Estimates, from a fitted model

# ML-estimated Debye temperature [K]; ML-estimated atomic volume Ω [Å³]; ML-estimated bulk modulus [GPa]
NbAg3Te4: 143, 31, 21
YFe6Sb6: 337, 18.1, 100
SrP3Pt: 322, 19.8, 100
CaPZn: 369, 21, 62
NbMo3O8: 566, 11.1, 220
cubic Li2Mo3P (space group P4332, #212): 383, 14.4, 140
Na3Cd2Te8In3: 146, 32, 23
Eu2SiPd2O9: 402, 12.0, 160
DyV2Co6Te2Au: 294, 15.2, 150
YbPt2Bi2: 151, 23, 100
MnGa2: 378, 15.9, 79
FePt4As2: 221, 15.4, 190
tetragonal PdRu2P2 (space group I4/mmm, #139): 321, 13.7, 190
Nb18.36P2.04Ru5.7Ge3.9: 367, 16.1, 220
CeTiPd2: 177, 19.1, 100
EuBi2: 140, 32, 43
tetragonal WMo2Si2C (space group P4/mmm, #123): 455, 13.0, 250
BiNbTi: 229, 20, 110
PtInSr: 198, 24, 70
tetragonal LaBiSTeO (space group P4/nmm, #129): 195, 25, 54
Mg4Pd7Sb6: 225, 19.2, 90
TiSiPd2: 261, 14.4, 160
V0.4Ta0.6: 257, 16.5, 190
Ga2Co2Sb3: 316, 19.3, 100
Cu5PtSe2O8F6: 298, 12.7, 58
TbGePt2: 254, 18.2, 150
AlTi2P: 581, 15.6, 130
TmRuAsO: 315, 15.8, 140
Na4P3: 338, 22, 28
Ru7Zr3: 322, 16.0, 230
ErPdC2: 390, 13.2, 150
NaZnK2C3O7: 354, 13.4, 42